A fitted model's guesses for known or invented materials:

crystal & method & remark & electron barrier [eV] \\
\hline
B$_{0.8}$Si$_{0.2}$O$_{1.37}$N$_{0.15}$ in contact with Ga$_{2}$AsP & ML-r²SCAN with hybrid band edges & a learned potential made the glass; this method failed a lab check & 3.7 \\
amorphous Al0.6In0.4O1.29N0.14 on 4H-SiC & ML-r²SCAN with hybrid band edges & a learned potential made the glass; this method failed a lab check & -1.2 \\
BN$_{0.78}$O$_{0.33}$ in contact with 4H-SiC & ML-r²SCAN with hybrid band edges & a learned potential made the glass; this method failed a lab check & 2.6 \\
YTmO$_{3}$ in contact with GaN & ML-r²SCAN with hybrid band edges & a learned potential made the glass; this method failed a lab check; 4f levels left out & 1.3 \\